H29C19BrO6 (P-1)
functional: ML-r2SCAN+rVV10 shifted to the HSE06 gap
long-wavelength birefringence: 0.133

C12H10AsIN4 (I-4m2, No. 119)
functional: ML-r2SCAN+rVV10 shifted to the HSE06 gap
long-wavelength birefringence: 0.111

Ag2SrGeTe4 (P3_221, No. 154)
functional: ML-r2SCAN shifted to the HSE06 gap
long-wavelength birefringence: 0.079

C4H10Cl2N2MgO2 (P2_1/c, No. 14)
functional: ML-r2SCAN+rVV10 shifted to the HSE06 gap
long-wavelength birefringence: 0.077

NaPtSe2O8 (C2/m, No. 12)
functional: ML-r2SCAN shifted to the HSE06 gap
long-wavelength birefringence: 0.119

PbAgCe3S7 (P6_3, No. 173)
functional: ML-r2SCAN shifted to the HSE06 gap
long-wavelength birefringence: 0.038

BiGa2InZn2Te4Se4 (P2_1/c, No. 14)
functional: ML-r2SCAN+rVV10 shifted to the HSE06 gap
long-wavelength birefringence: 0.182

Sc5Ga6P5Rh4O30 (R3)
functional: ML-r2SCAN+U shifted to the HSE06 gap
long-wavelength birefringence: 0.047

RbGaAsH (P3m1)
functional: ML-r2SCAN+rVV10 shifted to the HSE06 gap
long-wavelength birefringence: 0.58

Sr3AsP (Cmmm, No. 65)
functional: ML-r2SCAN+rVV10 shifted to the HSE06 gap
long-wavelength birefringence: 0.096

ZnCsAs (P-6m2, No. 187)
functional: ML-r2SCAN+rVV10 shifted to the HSE06 gap
long-wavelength birefringence: 0.88

CdTl2Br2Cl2 (Ama2, No. 40)
functional: ML-r2SCAN shifted to the HSE06 gap + SOC
long-wavelength birefringence: 0.063